Estimates, from a fitted model

For each compound: ML-estimated fundamental band gap [eV]; ML-estimated Debye temperature [K]; ML-estimated hardness [GPa]; ML-estimated bulk modulus [gigapascals]; ML-estimated polycrystalline shear modulus [GPa]
ZnAgBSe3, 2.39 231 2.74 63 23
Na2Ga2Ti3O10, 3.55 557 7.7 130 64
Ge0.21Sn0.79S, 1.27 224 0.98 35 20
Mg0.12Fe0.88O, 1.77 488 5.9 160 56
Mg2InAgSe4, 2.09 209 1.58 48 15
Ni0.4Pt3.6SeS3, 0.83 226 3.80 120 35
Ir0.58Rh0.36Se1.6S0.4, 0.70 250 4.61 110 46
HoPdAs (space group F-43m), 0.39 260 4.93 110 48
Sn0.95Al0.03In0.01Ga0.04Te, 0.34 189 0.73 36 19
dicesium selenide, 3.26 114 0.401 14 5.8
BaO2.2Se0.8Zr, 2.60 368 6.0 110 61
Na3TaSe4 (space group I-43m), 2.47 161 0.97 22 8
Ba6TeS5 (space group C2/m), 3.37 221 1.90 43 24
RbNaSe, 2.70 203 0.67 21 11
K0.8Fe0.8Ba0.8Se2, 1.08 183 1.50 27 13
Rb0.96K0.04CoF3, 4.63 395 2.49 78 37
NaInSi3Se8, 2.51 197 2.36 26 13
CsAgZnS2, 3.06 187 1.39 27 14
VP3.6Se0.4, 0.22 491 8.3 90 72
RhClO, 1.63 261 5.6 41 27
Na3LuSe2O7, 4.88 328 2.76 48 27
Ca4As2F3, 1.69 373 4.06 58 34
TlAsAuSe3, 1.29 129 0.76 23 10
RbSnPS5, 2.57 204 1.34 19 11